compound  symmetry  case  theory  surface energy [J/m2]
Mg3Ti2ZnNi12Au6  I-4m2  (100) surface  ML-r2SCAN  1.61